| Crystal | Theory | Remark | Electron barrier [eV] |
|---|---|---|---|
| TaAs₂(100) (C2/m) on a BiGaO₃(001) (Pcca) substrate | ML-r2SCAN+rVV10 with HSE06 band edges | this method failed a lab check | 0.56 |
| LaPb₃(110) (Pm3̄m) on a GeO₂(110) (P4₂/mnm) substrate, lattice match 2 | ML-r2SCAN+rVV10 with HSE06 band edges | this method failed a lab check | 0.26 |
| Rh(110) (Fm3̄m) on an YInO₃(112̄0) (P6₃cm) substrate | ML-r2SCAN+rVV10 with HSE06 band edges | this method failed a lab check | 0.66 |
| Ta(110) (Im3̄m) on a Ba₃V₂O₈(0001) (R3̄m) substrate | ML-r2SCAN+rVV10 with HSE06 band edges | this method failed a lab check | 0.48 |
| P4/mmm CoPt(001) on Fm-3m BaF2(111) | ML-r2SCAN+rVV10 with HSE06 band edges | this method failed a lab check | 2.93 |
| Ta(110) (Im3̄m) on an AlNbO₄(001) (C2/m) substrate | ML-r2SCAN+rVV10 with HSE06 band edges | this method failed a lab check | 0.63 |
| CoPt(001) (P4/mmm) on a NaN₃(011̄2) (R3̄m) substrate | ML-r2SCAN+rVV10 with HSE06 band edges | this method failed a lab check | 2.26 |
| CoSi₂(111) (Fm3̄m) on an InNbO₄(010) (P2/c) substrate | ML-r2SCAN+rVV10 with HSE06 band edges | this method failed a lab check | 0.78 |